Predictions of a model fitted to DFT for real and hypothetical materials (not simulated directly).

## Ac2NF2Cl [Ibam, orthorhombic]
ML-r2SCAN+rVV10 results
remark: without LO-TO splitting
top zone-centre optical mode: 530 cm⁻¹

## potassium titanium oxide (K2TiO3) [C2/c, monoclinic]
ML-hybrid DFT (HSE06) results
remark: without LO-TO splitting
top zone-centre optical mode: 859 cm⁻¹

## Ta5Sb3 [I4/mcm]
ML-DFT (r2SCAN) results
remark: without LO-TO splitting
top zone-centre optical mode: 248 cm⁻¹

## ZnTeO3 [P3m1, trigonal]
ML-DFT (r2SCAN) results
remark: without LO-TO splitting
top zone-centre optical mode: 760 cm⁻¹

## MgAg6Ge3O7 [P2_1, monoclinic]
ML-DFT (r2SCAN) results
remark: without LO-TO splitting
top zone-centre optical mode: 795 cm⁻¹

## CeCoC2 [Amm2]
ML-DFT (r2SCAN) results
remark: without LO-TO splitting
top zone-centre optical mode: 1317 cm⁻¹

## K4LiThNb3O12 [Pm, monoclinic]
ML-r2SCANh results
remark: without LO-TO splitting
top zone-centre optical mode: 877 cm⁻¹

## Cr6As3ICl2O12 [P2_1/c, monoclinic]
ML-r2SCAN+U results
remark: without LO-TO splitting
top zone-centre optical mode: 879 cm⁻¹